orthorhombic CsMg3ZnP3 (Pmm2), Zn on the Cs site by ML-r²SCAN with HSE06 band edges (remark: further charges may be stable) => trap level Et − Ev (0/-1) 1.18 eV
molybdenum phosphide (No. 62) by ML-r2SCAN => intrinsic resistivity at 300 K 43.6 uOhm cm
PdCu on AlGaN2(000-1) by ML-r2SCAN => interface energy 1.76 J m⁻²
Pm-3m TiRe (110) on a Pnma GeS (001) substrate by ML-r²SCAN+rVV10 (remark: this method failed a lab check) => separation work 2.64 J m⁻²
Rh₄WIn₃ (No. 47) by ML-r2SCAN => enthalpy of formation -0.27 eV per atom
Mg4Ni7Ge6 (Im-3m) by ML-r2SCAN => mean linear CTE at 300 K 14.3 ppm/K
I4/mmm Ba4Sb2O(001) on P63/mmc WSe2(0001) by ML-r²SCAN+rVV10 (remark: this method failed a lab check) => separation work 0.39 J m⁻²
SrRuZnC2 (I-4m2) by ML-r2SCAN => bare plasma frequency ωpl 3.87 eV
CdZnSeTe (R3m) by ML-r²SCAN+rVV10 => κL (avg., isotopically pure, 300 K, r2SCAN-BTE) 5.8 W/m·K
glassy 42.8Al₂O₃–29MgO–26.1GeO₂–2.2Y₂O₃ (mol%) by ML-r2SCAN (remark: a learned potential made the glass) => formation energy per atom -2.90 eV per atom
HgAg₂GeTe₂S₂ (No. 5), Hᵢ defect by an ML model of the study of a defect (r²SCAN+rVV10, against HSE06's band edges) (remark: further charges may be stable) => E_f(defect) at EF = (EV + EC)/2 for the most favorable chemical potentials 1.00 eV
MoSc₂TiC₄(010) surface (No. 11) by an ML model of the study of adsorption in HSE06+D4 (starting from r²SCAN's structures) => ΔE_ads of H (HSE06-D4) -1.23 eV